These calculated values have been blurred a little, so none is exact

We ran approximate HSE06 on titanium replacing a hafnium atom paired with the oxygen vacancy in HfSiO4 (I41/amd) and found that its transition level above valence band (+1/0) is 4.01 eV.
We ran approximate HSE06 on a complex of As at a N site and a Zn_Ga substitution in wurtzite GaN (remark: As_N–Zn_Ga can rearrange into a lower defect) and found that its +1/0 transition level relative to the CBM (downward) is 2.14 eV.
We ran approximate HSE06 on zirconium replacing an yttrium atom beside hafnium in place of one yttrium atom in bixbyite Y2O3 and found that its fixed-charge binding energy for Hf_Y(0) + Zr_Y(0) → Hf_Y–Zr_Y(0) is 0.3 eV.
When Pd_i in charge state +2 in La2O3 (hexagonal) is calculated with approximate HSE06, the migration enthalpy (within the (0 0 1) plane) is 1.72 eV.
When a nearest-neighbor pair of a Zn_Sn substitution and gallium in place of one tin atom in rutile SnO2 (P42/mnm) is calculated with approximate HSE06 (remark: the host may rearrange around Ga_Sn–Zn_Sn(0); the host may rearrange around Ga_Sn–Zn_Sn(-1)), the 0/-1 level, VBM-referenced is 1.61 eV.
When C on O's site next to Mg on Hf's site in HfZrO4 (Pc) (an ordered alloy) is calculated with approximate HSE06 (remark: the host may rearrange around C_O–Mg_Hf(+4); C_O–Mg_Hf(+4) may not be converged; the host may rearrange around C_O(+6); C_O(+6) may not be converged), the binding energy associated with C_O(+6) + Mg_Hf(-2) → C_O–Mg_Hf(+4) is 3.27 eV.
We ran approximate HSE06 on Ta on Hf's site in polar orthorhombic HfO2 (remark: some electrons of Ta_Hf(-4) may be the host's own; some electrons of Ta_Hf(-5) may be the host's own; Ta_Hf(-5) may not be converged) and found that its energy of the -4/-5 transition above the valence band top is 5.61 eV.
We ran approximate HSE06 on a magnesium atom occupying a silicon site paired with a silicon atom occupying a nitrogen site in β-Si3N4 and found that its binding energy associated with Mg_Si(0) + Si_N(+2) + h⁺ → Mg_Si–Si_N(+3) is 8.8 eV.
When a Si_Ge substitution paired with a vacant Ge site in diamond-cubic Ge (Fd-3m) is calculated with approximate HSE06, the transition level above valence band (-1/-2) is 0.38 eV.
When a hydrogen interstitial next to an extra, interstitial hydrogen atom in 2H-MoS2 (P63/mmc) is calculated with approximate HSE06, the binding energy of the neutral pair is 2.38 eV.
We ran approximate DFT-HSE06 on a defect pair of carbon-site phosphorus and silicon-site vanadium in 4H-SiC and found that its complex binding energy (> 0 is attractive) for E_F at the VBM is 0.17 eV.
We ran approximate HSE06 on Mg at a Ga site next to a vacancy on the As site in zinc-blende GaAs (F-43m) and found that its E_C − ε(-1/-2) is -0.09 eV.
We ran approximate r2SCAN on C(i) in Pt (Fm-3m) (fcc) and found that its long-range migration barrier (in all three dimensions) is 1.8 eV.
We ran approximate HSE06 on the nearest-neighbour configuration of N at a site normally held by B and the V_B defect in bulk hexagonal BN (remark: v_B can rearrange into a lower defect) and found that its reaction energy gain for N_B(+1) + v_B(-1) → N_B–v_B(0) is 2.25 eV.
When the O_i-O_i complex in diamond cubic Si (Fd-3m) is calculated with approximate HSE06, the binding energy (positive if they attract) (between neutral defects) is 0.5 eV.
When Ca replacing a Ga atom paired with substitutional F on the O sublattice in beta-Ga2O3 is calculated with approximate HSE06, the charge-conserving binding energy for Ca_Ga(0) + F_O(+1) → Ca_Ga–F_O(+1) is 0.38 eV.
When a complex of the B_Si substitutional defect and B on the Si sublattice at nearest-neighbour separation in zinc-blende SiGe (F-43m) (an ordered alloy) is calculated with approximate HSE06 (remark: B_Si–B_Si(-2) can rearrange into a lower defect; B_Si(-1) can rearrange into a lower defect), the energy gain upon B_Si(-1) + B_Si(-1) → B_Si–B_Si(-2) is -0.52 eV.
When Si occupying one In site and a single In vacancy on neighbouring sites in bixbyite In2O3 is calculated with approximate HSE06 (remark: the host may rearrange around Si_In–v_In(+2); the host may rearrange around Si_In–v_In(+1)), the +2/+1 charge-state transition energy above the VBM is 0.52 eV.
When La substituting for Al in the first coordination shell of C substituting for O in α-Al2O3 (R-3c) is calculated with approximate HSE06 (remark: C_O–La_Al(+6) may not be converged; C_O–La_Al(+4) may not be converged; the host may rearrange around C_O–La_Al(+4); the host may rearrange around C_O–La_Al(+6)), the +6/+4 ionization level above the VBM is 1.58 eV.
When the O monovacancy and the O monovacancy side by side in Cu2O (Pn-3m) is calculated with approximate HSE06, the energy released by the reaction v_O(0) + v_O(0) → v_O–v_O(0) is 0 eV.
When O at a C site beside Ge substituting for C in C (Fd-3m) is calculated with approximate HSE06, the transition level above valence band (+2/+1) is 0.32 eV.
When one P atom in place of a host Si atom immediately neighbouring a single Sn atom replacing Si in α-quartz SiO2 is calculated with approximate HSE06, the energy lowering upon pairing, P_Si(+1) + Sn_Si(-1) → P_Si–Sn_Si(0) is 1.37 eV.
We ran approximate r2SCAN on H atom at an interstitial site in TiN (Fm-3m) (rock-salt) and found that its energy barrier for diffusion (excluding formation) (in all three dimensions) is 1.01 eV.
We ran approximate HSE06 on the first-neighbour pair formed by the C-on-N substitution and C on the N sublattice in sinoite (Si2N2O) and found that its energy lowering upon pairing, C_N(0) + C_N(0) → C_N–C_N(0) is 0.08 eV.